Approximate values from a learned model for materials that may not exist

We ran ML-r2SCAN on DyIrRu$_2$Zr$_2$ (P4/mmm, #123) and found that its resistivity at 300 K is 9.5 μΩ cm.
When AlAu$_8$MgMn$_3$Ti$_3$ (I-4m2, #119) is calculated with ML-r2SCAN, the plasma frequency is 3.69 eV.
When NaNbO$_3$ (sodium niobium oxide) (R3m, #160) is calculated with ML-HSE06, the electronic permittivity is 4.43.
When the a-SiO$_2$/a-HfO$_2$ interface with Tb–Ca oxide interlayer (cation ratio 75:25) is calculated with ML-r2SCAN (remark: a learned potential made the glass; this method failed a lab check; the HfO2 is largely crystalline), the threshold shift is -0.559 V.
We ran ML-optB86b-vdW on Cs$_2$O (caesium oxide) (P-3m1, #164) and found that its formation energy is -1.09 eV/atom.
We ran ML-r2SCAN+rVV10 on Nb$_2$O$_5$-SiO$_2$-PbO glass (37.8 mol% SiO$_2$ and 22.4 mol% PbO, balance Nb$_2$O$_5$) (remark: a learned potential made the glass) and found that its formation energy is -2.73 eV/atom.
When LaO$_6$TiV (Pna2$_1$, #33) (temp. 300 K) is calculated with ML-r2SCAN, the isotopically pure lattice thermal conductivity is 2.66 W/(m K).
We ran ML-r2SCAN on O$_9$Ra$_3$Sb$_2$Sr (P2$_1$/m, #11) and found that its electronic permittivity by r2SCAN is 3.73.
When rhombohedral Al$_2$O$_3$(0001) covered by MgPSe$_3$(0001) is calculated with ML-r2SCAN+rVV10 (remark: this method failed a lab check), the work of separation is 0.39 J/m².
When the (201) surface of Zn3V2O8 (C2/m) (from the bulk band edges) is calculated with ML-HSE06, the ionization potential is 8.63 eV.
We ran ML-r2SCAN+rVV10 on CsCuS$_3$Th (Cmcm, #63) and found that its predicted band gap is 2.21 eV.
When Y6Si2Bi (Immm) is calculated with ML-r2SCAN, the shear modulus is 39.1 GPa.